# Values estimated by a neural network for materials that may not exist

According to ML-r2SCAN+rVV10, amorphous Si39N61 at 2.800 g/cm³ (remark: a learned potential made the glass) has a formation energy of -0.99 eV/atom.